Learned estimates of DFT results for materials that may not exist (not calculations):

[ML-r2SCAN+rVV10 with HSE06 band edges] BiOI monolayer contacted by NiSi2 (111) (remark: this method failed a lab check): electron barrier height = -0.25 eV
[ML-r2SCAN] Ca13Mg3SiO5 (space group I4): estimated E_gap = 0.00 eV
[ML-r2SCAN+rVV10 with HSE06 band edges] cubic Na2S (111) on top of cubic BaSnO3 (100), coincidence cell 2: valence band step from BaSnO3 to Na2S = 0.92 eV
[ML-r2SCAN+rVV10] Bi1 Ca4 Li1 Te3 (102) (space group Pnma): ionization potential = 4.09 eV
[ML-r2SCAN+rVV10] glassy hafnium lanthanum niobium aluminum oxide (Hf0.48La0.23Nb0.22Al0.07O1.96) (remark: a learned potential made the glass): dens. = 7.17 g/cm³
[ML-HSE06 + SOC] ZnSe/InxGa1−xAs (x = 0.5) interface on In0.25Ga0.75As(001) (remark: this method failed a lab check): valence band step from In0.5Ga0.5As to ZnSe = -0.91 eV
[ML-r2SCAN] In4 Mg2 Y3 (100) (space group I4_1/amd): specific surface energy = 1.02 J/m^2
[ML-r2SCAN+rVV10 with HSE06 band edges] monolayer BiOI on Ag(100) (remark: this method failed a lab check): electron barrier height = -0.57 eV